Q: What does ML-r2SCAN+rVV10 give for cubic SiGe(110) grown on rhombohedral Bi$_2$Te$_2$S(0001), fit 2 (remark: this method failed a lab check)?
A: The work of separation is 0.40 J/m².